{"compound": "hafnium titanate (HfTiO₄)", "space_group": "P2/c, monoclinic", "system": "point defect Mg_Ti", "method": "ML-r2SCAN with HSE06 band edges", "remark": "further charges may be stable", "transition level above valence band (0/-1) [eV]": 0.92}
{"compound": "magnesium ditelluride (MgTe₂)", "space_group": "Pa-3, cubic", "system": "point defect O_Te", "method": "ML-hybrid DFT (HSE06)", "remark": "further charges may be stable", "transition level above valence band (0/-1) [eV]": 0.54}
{"compound": "W3MoS8", "space_group": "P-6m2", "system": "S vacancy", "method": "ML-r2SCAN+rVV10 with HSE06 band edges", "remark": "further charges may be stable", "transition level above valence band (0/-1) [eV]": 0.92}
{"compound": "FeGeSe", "space_group": "P2₁/c, monoclinic", "system": "point defect In_Ge", "method": "ML-hybrid DFT (HSE06)", "remark": "further charges may be stable", "transition level above valence band (0/-1) [eV]": 0.66}
{"compound": "CsNbB₂O₆", "space_group": "Pmn2₁, orthorhombic", "system": "point defect Hᵢ", "method": "ML-hybrid DFT (HSE06)", "remark": "further charges may be stable", "transition level above valence band (0/-1) [eV]": 4.33}
{"compound": "gallium orthoniobate (GaNbO₄)", "space_group": "I4₁md, tetragonal", "system": "point defect Nb_Ga", "method": "ML-DD-RSH-CAM", "remark": "further charges may be stable", "transition level above valence band (0/-1) [eV]": 4.23}
{"compound": "Mg3N2", "space_group": "Ia-3", "system": "Sb on N's site", "method": "ML-r2SCAN with HSE06 band edges", "remark": "further charges may be stable", "transition level above valence band (0/-1) [eV]": 3.07}
{"compound": "dilithium cyanamide (Li₂CN₂)", "space_group": "I4/mmm, tetragonal", "system": "point defect Pd_Li", "method": "ML-r2SCAN with HSE06 band edges", "remark": "further charges may be stable", "transition level above valence band (0/-1) [eV]": 3.17}
{"compound": "Ga3RuSe2S4", "space_group": "R3", "system": "N on Se's site", "method": "ML-r2SCAN with HSE06 band edges", "remark": "further charges may be stable", "transition level above valence band (0/-1) [eV]": 0.67}
{"compound": "In₃AlN₄", "space_group": "P-43m, cubic", "system": "point defect N_In", "method": "ML-r2SCAN with HSE06 band edges", "remark": "further charges may be stable", "transition level above valence band (0/-1) [eV]": 1.79}
{"compound": "Sc2S3", "space_group": "Fddd", "system": "Bi on Sc's site", "method": "ML-r2SCAN with HSE06 band edges", "remark": "further charges may be stable", "transition level above valence band (0/-1) [eV]": 2.08}
{"compound": "CsSb(PO₄)₂", "space_group": "P-3, trigonal", "system": "point defect Sn_Sb", "method": "ML-r2SCAN with HSE06 band edges", "remark": "further charges may be stable", "transition level above valence band (0/-1) [eV]": 1.87}
{"compound": "Ga₃AlAs₄", "space_group": "P-43m, cubic", "system": "point defect Mg_Al", "method": "ML-hybrid DFT (HSE06)", "remark": "further charges may be stable", "transition level above valence band (0/-1) [eV]": 0.04}
{"compound": "Ca2SiS4", "space_group": "Pnma", "system": "Ni on Ca's site", "method": "ML-r2SCAN with HSE06 band edges", "remark": "further charges may be stable", "transition level above valence band (0/-1) [eV]": 3.06}
{"compound": "Ag₂BiAlS₄", "space_group": "Pmn2₁, orthorhombic", "system": "point defect V_Ag", "method": "ML-hybrid DFT (HSE06)", "remark": "further charges may be stable", "transition level above valence band (0/-1) [eV]": 0.08}
{"compound": "FeO4", "space_group": "C2221", "system": "O vacancy", "method": "ML-r2SCAN with HSE06 band edges", "remark": "further charges may be stable", "transition level above valence band (0/-1) [eV]": 2.36}
{"compound": "tungsten dinitride (WN₂)", "space_group": "P6₃/mmc, hexagonal", "system": "point defect V_N", "method": "ML-r2SCAN with HSE06 band edges", "remark": "further charges may be stable", "transition level above valence band (0/-1) [eV]": 0.85}
{"compound": "Ba₂BiInSe₅", "space_group": "Cmc2₁, orthorhombic", "system": "point defect N_Se", "method": "ML-DD-RSH-CAM", "remark": "further charges may be stable", "transition level above valence band (0/-1) [eV]": 0.57}
{"compound": "BaTb₂O₄", "space_group": "I4₁/a, tetragonal", "system": "point defect Ba_Tb", "method": "ML-hybrid DFT (HSE06)", "remark": "further charges may be stable; 4f levels left out", "transition level above valence band (0/-1) [eV]": 0.81}
{"compound": "ScInTe₃", "space_group": "Cmc2₁, orthorhombic", "system": "point defect Fe_Te", "method": "ML-r2SCAN+rVV10 with HSE06 band edges", "remark": "further charges may be stable", "transition level above valence band (0/-1) [eV]": 0.45}
{"compound": "MnSrO₃", "space_group": "P2₁/m, monoclinic", "system": "point defect V_O", "method": "ML-r2SCAN+rVV10 with HSE06 band edges", "remark": "further charges may be stable", "transition level above valence band (0/-1) [eV]": 2.60}
{"compound": "lanthanum scandium oxide (LaScO₃)", "space_group": "Pnma, orthorhombic", "system": "point defect Zn_La", "method": "ML-r2SCAN with HSE06 band edges", "remark": "further charges may be stable", "transition level above valence band (0/-1) [eV]": 0.93}
{"compound": "NdMoO₄Br", "space_group": "P-1, triclinic", "system": "point defect N_O", "method": "ML-r2SCAN with HSE06 band edges", "remark": "further charges may be stable; 4f levels left out", "transition level above valence band (0/-1) [eV]": 0.89}
{"compound": "YSc₇O₁₂", "space_group": "P-1, triclinic", "system": "point defect Mn_Sc", "method": "ML-r2SCAN with HSE06 band edges", "remark": "further charges may be stable", "transition level above valence band (0/-1) [eV]": 3.22}
{"compound": "Ca₂GaSbO₆", "space_group": "P2₁, monoclinic", "system": "point defect C_O", "method": "ML-r2SCAN with HSE06 band edges", "remark": "further charges may be stable", "transition level above valence band (0/-1) [eV]": 3.25}
{"compound": "SrZnPF", "space_group": "P4/nmm, tetragonal", "system": "point defect Te_F", "method": "ML-hybrid DFT (HSE06)", "remark": "further charges may be stable", "transition level above valence band (0/-1) [eV]": 0.82}
{"compound": "Ga₇AlAs₈", "space_group": "F-43m, cubic", "system": "point defect C_As", "method": "ML-hybrid DFT (HSE06)", "remark": "further charges may be stable", "transition level above valence band (0/-1) [eV]": 0.04}
{"compound": "orthorhombic silver indium disulfide", "system": "point defect Ni_In", "method": "ML-hybrid DFT (HSE06)", "remark": "further charges may be stable", "transition level above valence band (0/-1) [eV]": 0.44}
{"compound": "CuMg₂AlSe₄", "space_group": "I-42m, tetragonal", "system": "point defect Ba_Al", "method": "ML-hybrid DFT (HSE06)", "remark": "further charges may be stable", "transition level above valence band (0/-1) [eV]": 0.68}
{"compound": "gamma-dimagnesium silicate", "system": "point defect Al_Si", "method": "ML-hybrid DFT (HSE06)", "remark": "further charges may be stable", "transition level above valence band (0/-1) [eV]": 1.10}
{"compound": "YSrAsO", "space_group": "P4/nmm, tetragonal", "system": "point defect V_Y", "method": "ML-hybrid DFT (HSE06)", "remark": "further charges may be stable", "transition level above valence band (0/-1) [eV]": 0.14}
{"compound": "CdZnS2", "space_group": "Pna21", "system": "Y on Zn's site", "method": "ML-r2SCAN with HSE06 band edges", "remark": "further charges may be stable", "transition level above valence band (0/-1) [eV]": 2.89}